Machine-learning estimates for materials that may not exist (not simulated directly):

Q: What does ML-r2SCAN meta-GGA give for NaCr5C9Se8 in C2/m?
A: The root-mean-square Fermi velocity is 3.07 ×10⁵ m/s.

Q: What does ML-r2SCAN meta-GGA give for trigonal BaRhNi2As2 in #164?
A: The root-mean-square Fermi velocity is 4.03 ×10⁵ m/s.